At the ML-r²SCAN level, AlCu₁₁La [C2/m] shows an imaginary relative permittivity (2nk) at 633 nm of 15.
According to ML-r²SCAN, Ga₂La₅Pt [Pbam] has an imaginary relative permittivity (2nk) at 633 nm of 20.
At the ML-r²SCAN level, In₂Nb₃Ti₃Zr [R3m] shows an imaginary relative permittivity (2nk) at 633 nm of 25.
According to ML-r²SCAN, Ta2TmAlB8 [P6/mmm] has an imaginary relative permittivity (2nk) at 633 nm of 22.
According to ML-r²SCAN, Au₄Nb₅Pd [P4/mmm] has an imaginary relative permittivity (2nk) at 633 nm of 19.
According to ML-r²SCAN, Ga₄Ni₅Pt₄Sc₃Zr₆ [Amm2] has an imaginary relative permittivity (2nk) at 633 nm of 24.
At the ML-r²SCAN level, AgGa₂Ir [Fm3̄m] shows an imaginary relative permittivity (2nk) at 633 nm of 11.
At the ML-r²SCAN level, Sr4AlIn2 [C2/m] shows an imaginary relative permittivity (2nk) at 633 nm of 14.
At the ML-r²SCAN level, AuCo₃Zr₄ [I2₁3] shows an imaginary relative permittivity (2nk) at 633 nm of 25.
At the ML-r²SCAN level, B₄O₃Ti₇ [Immm] shows an imaginary relative permittivity (2nk) at 633 nm of 18.
At the ML-r²SCAN level, NbPd2B2Sn [I4/mmm] shows an imaginary relative permittivity (2nk) at 633 nm of 22.
At the ML-r2SCAN+rVV10 level, MnNbS₅ [P2₁/m] shows an imaginary relative permittivity (2nk) at 633 nm of 9.